formula & symmetry & system & method & formation energy [eV] \\
\hline
Ag24Si7BPt32 & R3 & neutral vacancy on the platinum sublattice (VPt), Pt-rich & ML-DFT (r2SCAN) & 0.3 \\
Ca6AuN & C2/m & neutral vacancy on the nitrogen sublattice (VN), N-rich & ML-DFT (r2SCAN) & 2.7 \\
IrSn2O4 & Ima2 & neutral Ir vacancy, Ir-rich & ML-r2SCAN+U & 0.6 \\
LaY2Sc9As4P8 & I-4m2 & neutral vacancy on the yttrium sublattice (VY), Y-rich & ML-r2SCAN+rVV10 & 6.7 \\